Machine-learning estimates, not calculations

formula, functional, remark, work of separation [J/m²]
Fm-3m CoSi2(110) on R-3m NaTmS2(10-14), surrogate r2SCAN+rVV10, this method failed a lab check: work of separation, 1.09
cubic LuPd(110) on a hexagonal Zr(10-10) substrate, surrogate r2SCAN+rVV10, -, 2.79
Fm-3m Co(110) on I4/mmm Y2BiO2(101), surrogate r2SCAN+rVV10, -, 1.65
monoclinic Ti8Se3(001) on a cubic Ca(111) substrate, surrogate r2SCAN+rVV10, -, 1.71
3C-Ag(100) on a cubic BaMoO3(100) substrate, surrogate r2SCAN+rVV10, -, 1.41
LiCl(001) (rock salt type) with a Pt3Sn(111) overlayer, surrogate r2SCAN+rVV10, this method failed a lab check: a work of adhesion's change between two substrates, 0.41
hexagonal MgB2(10-10) on a cubic ScPt(110) substrate, surrogate r2SCAN+rVV10, -, 3.36
Cmcm TaB(010) on P63/mmc AuSn(10-10), surrogate r2SCAN+rVV10, -, 3.25
cubic CoSi2(110) on a B2 PrHg(110) substrate, surrogate r2SCAN+rVV10, -, 2.81
orthorhombic Ba3P4(010) on a cubic BaO(100) substrate, surrogate r2SCAN+rVV10, -, 0.49
cuprite Cu2O(111) on a cubic CoO(100) substrate, surrogate r2SCAN+rVV10, -, 1.28
monoclinic HfO2(10-1) on a tetragonal Sr3SiO5(100) substrate, surrogate r2SCAN+rVV10, -, 1.98